Surrogate-model predictions

a film of SrSnO3(010) [Pnma] on SiS2(010) [Ibam] was studied in ML-estimated r2SCAN+rVV10, where its work of separation equals 0.37 J m⁻².
the MoC(10−10)/Hf(0001) interface was studied in ML-estimated r2SCAN+rVV10 (remark: this method has passed no lab check, and failed one on pairs that react), where its work of separation equals 5.82 J m⁻².
Within ML-estimated r2SCAN+rVV10, a film of GaF3(10-14) [R-3c] on Pb3O4(100) [Pbam] is found to have a work of separation of 1 J m⁻².
Fm-3m Pt(100) on I4/mmm Sr4As2O(101) was studied in ML-estimated r2SCAN+rVV10 (remark: this method failed a lab check: work of separation), where its work of separation equals 2.44 J m⁻².
Within ML-estimated r2SCAN+rVV10, I4/m Ti5Te4(100) on Fd-3m C(110) (remark: this method failed a lab check: work of separation) is found to have a work of separation of 1.86 J m⁻².
Within ML-estimated r2SCAN+rVV10, a film of RbCaF3(100) [Pm-3m] on SrO(100) [Fm-3m] is found to have a work of separation of 0.68 J m⁻².
Within ML-estimated r2SCAN+rVV10, a film of Ca(111) [Fm-3m] on ZrNi3(0001) [P6_3/mmc] is found to have a work of separation of 2.42 J m⁻².
Within ML-estimated r2SCAN+rVV10, Im-3m W(111) on I4/mmm OsAl2(001) (remark: this method failed a lab check: work of separation) is found to have a work of separation of 3.95 J m⁻².
P6222 TaGe2(10-11) on R-3c AlF3(0001) was studied in ML-estimated r2SCAN+rVV10 (remark: this method failed a lab check: work of separation), where its work of separation equals 0.49 J m⁻².
P63/mcm Ta5N6(0001) on Fm-3m K2Se(111) was studied in ML-estimated r2SCAN+rVV10 (remark: this method failed a lab check: work of separation), where its work of separation equals 1.88 J m⁻².
P63/mmc Mg(0001) on P63/mmc Li3P(10-10) was studied in ML-estimated r2SCAN+rVV10 (remark: this method failed a lab check: work of separation), where its work of separation equals 0.49 J m⁻².
Within ML-estimated r2SCAN+rVV10, a film of Mo3Te4(01-12) [R-3] on YZn(100) [Pm-3m] is found to have a work of separation of 1.85 J m⁻².
Within ML-estimated r2SCAN+rVV10, a film of NiSi2(111) [Fm-3m] on Au(111) [Fm-3m] is found to have a work of separation of 2.32 J m⁻².
the baddeleyite-type ZrO2(001)/Ba(110) interface was studied in ML-estimated r2SCAN+rVV10 (remark: this method failed a lab check: a work of adhesion's change between two substrates), where its work of separation equals 1.24 J m⁻².
R-3m PtCoO2(0001) on R-3m RbDyS2(10-14) was studied in ML-estimated r2SCAN+rVV10 (remark: this method failed a lab check: work of separation), where its work of separation equals 2.43 J m⁻².
Within ML-estimated r2SCAN+rVV10, a film of W2C(010) [Pbcn] on Pr2O2Se(0001) [P-3m1] (remark: this method failed a lab check: work of separation) is found to have a work of separation of 2.32 J m⁻².
a film of YF3(010) [Pnma] on Xe(110) [Fm-3m] was studied in ML-estimated r2SCAN+rVV10, where its work of separation equals 0.16 J m⁻².
a film of BaNb2O6(010) [C222_1] on SrCaGe(001) [Pnma] was studied in ML-estimated r2SCAN+rVV10, where its work of separation equals 1.1 J m⁻².
Within ML-estimated r2SCAN+rVV10, the TaN-terminated ε-TaN-type TaN(0001)/Pb(001) interface (remark: this method has passed no lab check, and failed one on pairs that react) is found to have a work of separation of 1.05 J m⁻².
Within ML-estimated r2SCAN+rVV10, a film of Pd2B(010) [Pnnm] on NbN(100) [Fm-3m] is found to have a work of separation of 1.86 J m⁻².
a film of Co(10-10) [P6_3/mmc] on Al(100) [Fm-3m] was studied in ML-estimated r2SCAN+rVV10, where its work of separation equals 3.67 J m⁻².
Within ML-estimated r2SCAN+rVV10, a film of Ti2InN(10-10) [P6_3/mmc] on NiS(10-11) [R3m] is found to have a work of separation of 1.79 J m⁻².
I4/mcm Ta2Ni(110) on P63/mmc AuSn(10-11) was studied in ML-estimated r2SCAN+rVV10, where its work of separation equals 3.59 J m⁻².
Within ML-estimated r2SCAN+rVV10, a film of Nb2Se3(10-1) [P2_1/m] on Al(100) [Fm-3m] is found to have a work of separation of 0.74 J m⁻².